Surrogate-model predictions

| crystal | space group | case | functional | remark | result |
|---|---|---|---|---|---|
| InGaZnO4 | P2/m | Hf on Zn's site next to a vacancy of Zn, an ordered alloy | surrogate HSE | - | pair binding energy (isolated defects minus complex) for Fermi level at the valence band maximum -0.7 eV |
| HfSiO4 | I41/amd | Mn on Si's site next to Nb on Si's site | surrogate HSE | - | pair binding energy (isolated defects minus complex) for Mn_Si^+ + Nb_Si^+ -> (Mn_Si-Nb_Si)^2+ -0.09 eV |
| molybdenite (MoS2) | P63/mmc | Si–Nb complex (Si_Mo–Nb_Mo) | surrogate HSE | shallow levels aren't counted | E(-/2-) - E_VBM 0.74 eV |
| θ-Al2O3 | - | N hopping between interstitial positions, q = +3 | surrogate HSE | - | migration barrier 1.29 eV |